IrTe2O8 [P213]
functional: ML-DFT-r2SCAN
highest thickness coupling coefficient k_t²: 0.1 %

Ba3CaNi2W2O12 [P1]
functional: ML-r2SCAN+U and HSE06
highest thickness coupling coefficient k_t²: 0.2 %

defect chalcopyrite zinc indium selenide
functional: ML-r2SCAN+rVV10 and r2SCAN
highest thickness coupling coefficient k_t²: 1.0 %

Au2AsAcO7 [Cm]
functional: ML-r2SCAN and HSE06
highest thickness coupling coefficient k_t²: 1.4 %

Bi₂OF₈ [P1]
functional: ML-r2SCAN+U+rVV10 and HSE06
highest thickness coupling coefficient k_t²: 3.8 %

K2MgV2O7 [P-421m]
functional: ML-r2SCAN+U and HSE06
highest thickness coupling coefficient k_t²: 0.2 %

C₅H₄ZnN₂O₅ [P2₁]
functional: ML-r2SCAN+rVV10 and r2SCAN
highest thickness coupling coefficient k_t²: 1.6 %

NiZn3O4 [Cm]
functional: ML-DFT-r2SCAN
highest thickness coupling coefficient k_t²: 8.2 %

NiScSb [F4̄3m]
functional: ML-DFT-r2SCAN
highest thickness coupling coefficient k_t²: 0.0 %

Y3Sc6Be3In3Se14S7 [P63]
functional: ML-DFT-r2SCAN
highest thickness coupling coefficient k_t²: 0.7 %

Hf11VO24 [P1]
functional: ML-r2SCAN+U and HSE06
highest thickness coupling coefficient k_t²: 0.9 %

Ba3Sr3As4O2 [R3c]
functional: ML-r2SCAN+rVV10 and r2SCAN
highest thickness coupling coefficient k_t²: 0.6 %

Al₅As₃Se₃ [Pmm2]
functional: ML-DFT-r2SCAN
highest thickness coupling coefficient k_t²: 0.3 %

lead difluoride [P6̄2m]
functional: ML-r2SCAN+rVV10 and r2SCAN
highest thickness coupling coefficient k_t²: 3.8 %

AgIn₂Sr₅PSe₇ [Pca2₁]
functional: ML-DFT-r2SCAN
highest thickness coupling coefficient k_t²: 0.7 %

Mg2CdSe3 [Cc]
functional: ML-r2SCAN+rVV10 and r2SCAN
highest thickness coupling coefficient k_t²: 1.3 %

Ga13BiAs12 [R3]
functional: ML-DFT-r2SCAN
highest thickness coupling coefficient k_t²: 0.5 %

NaTaO₅C [Pmn2₁]
functional: ML-r2SCAN and HSE06
highest thickness coupling coefficient k_t²: 2.7 %

BiCo2InO6 [R3]
functional: ML-DFT-r2SCAN
highest thickness coupling coefficient k_t²: 5.3 %

Al₃O₇P [R3m]
functional: ML-DFT-r2SCAN
highest thickness coupling coefficient k_t²: 4.3 %

Sr₂Se₃ [I4₁md]
functional: ML-r2SCAN+rVV10 and r2SCAN
highest thickness coupling coefficient k_t²: 6.2 %

Na4FeCoSb2S8 [P21]
functional: ML-r2SCAN+U and PBEsol+U
highest thickness coupling coefficient k_t²: 0.9 %

Sn₃Cu₆Mg₄SeS₁₂ [I4̄2m]
functional: ML-r2SCAN and PBEsol+U
highest thickness coupling coefficient k_t²: 0.4 %

CaIn2TeS3 [P1]
functional: ML-r2SCAN+rVV10 and r2SCAN
highest thickness coupling coefficient k_t²: 6.1 %